Note: every value here is a machine-learned estimate of the named method's result; none was calculated or measured. Some random noise has been added.

For the dopant segregation energy (positive if the dopant prefers the semiconductor interior to every interface site) for the RhSb (relaxed from COD 9009911)/Si (100) interface with a single tellurium atom replacing Si (remark: an idealized interface), the surrogate r2SCAN meta-GGA value is -1.38 eV.
Note on the Ti_i defect at the junction of Hf5Si3 and Ge (110) (remark: an idealized interface): segregation energy per dopant atom with surrogate r2SCAN meta-GGA is -2.7 eV.
For the binding energy (positive if they attract) (between neutral defects) of a pair made of palladium substituting for molybdenum and the aluminum interstitial in 2H-MoS<sub>2</sub> (P6<sub>3</sub>/mmc), surrogate HSE06 hybrid DFT yields about 2.2 eV.
If you need the association energy for neutral pair from neutral constituents (isolated defects minus complex) for the Cu_Ge-In_Ge associate in zinc blende Si0.5Ge0.5 (modeled as an ordered alloy), surrogate HSE06 hybrid DFT gives 0.8 eV.
As for the Se-Co pair (Se_O–Co_i) in B4 zinc monoxide, the association energy (energy cost of separating the pair) for neutral pair from neutral constituents with surrogate HSE06 hybrid DFT comes out at 0.3 eV.
Here the binding energy (separated minus paired, all defects neutral) for a complex of a single bismuth atom replacing S and one chromium atom adsorbed on the sheet at nearest-neighbour separation in ML WS2 is given by surrogate HSE06 hybrid DFT as about 1.62 eV.
System: the In (101)/MgF2 (110) (rutile type) interface after the addition of chlorine at a coverage of 0.18 ML (remark: not checked against measurements); functional: surrogate r2SCAN meta-GGA; impurity-modified work of separation: 0.50 J m-2.
System: a substitutional C impurity at the F site paired with a substitutional Ge impurity at the Ca site in cubic CaF₂; functional: surrogate HSE06 hybrid DFT; binding energy (positive if they attract) (between neutral defects): 5.4 eV.
Surrogate HSE06 hybrid DFT puts the capture energy (drop in energy on adding one neutral interstitial to the neutral cluster) for a vacant site bordered by three Zn in substitutional positions in diamond cubic elemental silicon (Fd-3m) with interstitial nitrogen attached at about 3.2 eV.
This section concerns S_O-V_Zr in monoclinic ZrO₂, whose binding energy of the complex for neutral pair from neutral constituents (> 0 is attractive) in surrogate HSE06 hybrid DFT is 5.2 eV.
